Machine-learning estimates for known or invented materials.

## BiTiTaO6 (P-3c1)
ML-r2SCAN+U results
c-axis hole mass mh,c: 0.56 m0

## RbNa2AsS4 (I-42m)
ML-r2SCAN+rVV10 results
c-axis hole mass mh,c: 3.2 m0

## BiMg2O2(AsO4) (Cmcm)
ML-DFT (r2SCAN) results
c-axis hole mass mh,c: 2.69 m0

## Sn2As2Te5 (P-3m1)
ML-r2SCAN+rVV10 results
c-axis hole mass mh,c: 0.43 m0

## LiAg2PSe4 (I-42m, no. 121)
ML-DFT (r2SCAN) results
c-axis hole mass mh,c: 0.83 m0

## AgRhSe2 (P-1, no. 2)
ML-DFT (r2SCAN) results
c-axis hole mass mh,c: 1.01 m0

## CrTiTaO6 (P-31c, no. 163)
ML-r2SCAN+U results
c-axis hole mass mh,c: 4.2 m0

## Tl2BaMgF6 (I4/mmm, no. 139)
ML-DFT (r2SCAN) results
c-axis hole mass mh,c: 3.7 m0

## LaGdTeO6 (P-31c, no. 163)
ML-DFT (r2SCAN) results
c-axis hole mass mh,c: 4.1 m0

## Ta2P2SO7 (I4122, no. 98)
ML-r2SCAN+U results
c-axis hole mass mh,c: 2.43 m0

## AgPb2LaO4 (I-42m, no. 121)
ML-DFT (r2SCAN) results
c-axis hole mass mh,c: 1.68 m0

## Cs2TeF8 (Imm2, no. 44)
ML-DFT (r2SCAN) results
c-axis hole mass mh,c: 18.4 m0